crystal  symmetry  system  theory  remark  result
RuGe  P213  In on Ge's site, in the growth that favours it most  ML-r2SCAN with HSE06 band edges  further charges may be stable  defect formation energy at mid-gap 0.8 eV
trigonal Al$_2$B$_9$Rh$_{10}$Au$_4$  P3c1  -  ML-r2SCAN  -  plasma energy 3.5 eV